Predictions of a model fitted to DFT for possibly hypothetical materials.

[ML-r2SCAN with HSE06 band edges] TiGa₃ on top of Cd₂SeTe(110) (remark: this method failed a lab check): n-type SBH = -0.13 eV
[ML-r2SCAN] SrBe₇Zn₇PtS₁₆ [P1̄, No. 2], temperature: 300: isotopically pure average lattice thermal conductivity at 300 K (r2SCAN, BTE) = 4.5 W/m·K